Formula & Symmetry & System & Method & Remark & Result \\
\hline
PaSb$_3$Sr$_2$ & C2/c & - & ML-r2SCAN & - & optical dielectric constant calculated with r2SCAN 14 \\
InOSr$_3$ & Pm-3m & - & ML-r²SCAN+rVV10 & - & estimated VBM–CBM gap 0.0 eV \\
PbZr2TiO8 & P2 & - & ML-r2SCAN & - & effective mass of electrons 1.7 m0 \\
a-Ba$_{0.88}$Ti$_{0.12}$O$_{1.12}$ & - & - & ML-r2SCAN & a learned potential made the glass & total dielectric constant (electronic + ionic) 17 \\
Hg0.5625Zn0.4375S0.5Se0.5/Hg0.5Zn0.5S on InP(001) & - & - & ML-HSE06 + SOC & this method failed a lab check & VBO (first layer relative to the second layer) 0.2 eV \\
EuAl2Sb2O7 & R32 & K on Eu's site & ML-DD-RSH-CAM & further charges may be stable & acceptor level (-1/0) above E$_v$ 1.8 eV \\
LuCo on amorphous ZrO2 & - & - & ML-r2SCAN & a learned potential made the glass; this method failed a lab check & effective work function 3.6 eV \\
Ba$_2$Bi$_3$LaSr$_2$ & Pmc2$_1$ & - & ML-r²SCAN+rVV10 & - & formation energy per atom -1.1 eV/atom \\
Ba$_3$Ir$_2$La & C2/m & - & ML-r2SCAN & - & intraband plasma frequency 2.1 eV \\
PbTe$_4$Y$_2$ & R-3m & - & ML-HSE06+D3 & - & estimated VBM–CBM gap 1.6 eV \\
Sr2Ta2O7 & P-1 & (001) surface & ML-r2SCAN & - & E$_{surf}$ 0.6 J m⁻² \\
Mo6FeCo & Pm-3 & - & ML-r2SCAN & - & incompressibility 248 GPa \\